Estimates, from a fitted model

Product: Er2Ge2Te7
ML-estimated compression modulus: 29.8 GPa
Product: GdRu4Sb12
ML-estimated compression modulus: 94 GPa
Product: Cs0.8K0.2Br
ML-estimated compression modulus: 16.9 GPa
Product: RuSO
ML-estimated compression modulus: 234 GPa
Product: Ba2Sb
ML-estimated compression modulus: 38.7 GPa
Product: F2
ML-estimated compression modulus: 5.4 GPa
Product: Eu2Lu2PO8
ML-estimated compression modulus: 132 GPa
Product: Er2Ni2O5
ML-estimated compression modulus: 187 GPa